These calculated values have been blurred a little, so none is exact.

Turning to β-Ga1.75Al0.25O3/β-Al0.5In0.25Ga1.25O3, coherently strained to (010)-oriented β-Ga2O3 (remark: this method failed a lab check: barrier for holes), the approximate dielectric-dependent hybrid with spin–orbit coupling VBO (first layer − the second layer) amounts to 0.0 eV.
For a system consisting of Ga_Si at the a-Ti0.50(Si,Ge)0.50/Si0.5Ge0.5 contact (wide sample 6, layer 3, site 3, nearest neighbors: 4 Si), the approximate r2SCAN (Ansatz, unrelaxed) change in electron Schottky barrier height is 0.30 eV.
Within the approximate r2SCAN (Ansatz, relaxing) approximation, the segregation energy per defect for Ir Σ11(113) GB + P_Ir at the loose site takes the value -1.63 eV.
For interstitial zirconium diffusion in corundum aluminum oxide (2+ charge state), the upper bound on the 3D migration barrier at the approximate DFT-r2SCAN level of theory is about 3.45 eV.
Next is F as an interstitial at the interface of In0.5Al0.5As on InP(001) (1.43×10¹⁴ per cm²), where approximate DFT-HSE06 puts the E_seg (relative to bulk In0.5Al0.5As) at 0.0 eV.
Property: partition energy in In0.5Al0.5As relative to InP; system: the Sn-on-Al or Sn-on-In substitutional defect at the interface of In0.5Al0.5As on (001) InP (1.43×10¹⁴ atoms/cm²); approximate DFT-HSE06 value: -0.09 eV.
Density functional theory with approximate LDA (Quantum ESPRESSO, on a learned potential's structure, mesh ang: 40) puts the segregation energy per defect for a Σ3 (110) twist grain boundary in Mo with O at interstitial site 1 at -1.53 eV.
System: the interface of Ge on Si0.25Ge0.75(001) (remark: the alloy is an ordered stand-in); functional: approximate DFT-r2SCAN; VBO (Ge − Si0.25Ge0.75): 0.07 eV.
Here the change in electron Schottky barrier height for the C-doped a-Ti0.50Si0.50/Si contact (sample 3, dopant on Si site 2 in the film, coordination 4 Ti + 4 Si) is given by approximate r2SCAN (Ansatz, unrelaxed) as about -0.04 eV.
Evaluating the pair binding energy (Si_N^{•} + H_i^{•} -> (Si_N-H_i)^{••}, positive = bound) for the silicon–hydrogen complex (Si_N–H_i) in beta-silicon nitride with approximate DFT-r2SCAN gives -0.72 eV.
